Estimated by a model fitted to DFT

| Crystal | Functional | Remark | Work of separation [J/m²] |
|---|---|---|---|
| Pnma SrNbO3(010) on P6/mmm TaB2(0001) | ML-r²SCAN+rVV10 | - | 3.03 |
| I4/mmm TiAl3(101) on I4/mmm In(110) | ML-r²SCAN+rVV10 | - | 2.21 |
| ScAl3C3 (0001) deposited on Sm2O2S (0001) | ML-r²SCAN+rVV10 | - | 1.54 |
| PtSn (10-11) deposited on Ba2ZnN2 (101) | ML-r²SCAN+rVV10 | this method failed a lab check: work of separation | 1.71 |
| MoSi2 (101) deposited on V3Si (110) | ML-r²SCAN+rVV10 | - | 4.81 |
| TaSi2 (0001) deposited on Ge2Sb2Te5 (0001) | ML-r²SCAN+rVV10 | this method failed a lab check: work of separation | 1.02 |
| NbPd3 (112) deposited on ThTe (111) | ML-r²SCAN+rVV10 | - | 2.95 |
| YOF (0001) deposited on AgCuS (001) | ML-r²SCAN+rVV10 | - | 0.46 |
| P6/mmm NbB2(10-11) on Pnnm PtGe2(110) | ML-r²SCAN+rVV10 | - | 1.6 |
| R-3 CrCl3(0001) on P212121 GeF2(101) | ML-r²SCAN+rVV10 | - | 0.2 |
| Na (110) deposited on CoSn2 (101) | ML-r²SCAN+rVV10 | - | 1.03 |
| Si2N2O (100) deposited on GdScO3 (110) | ML-r²SCAN+rVV10 | - | 2.9 |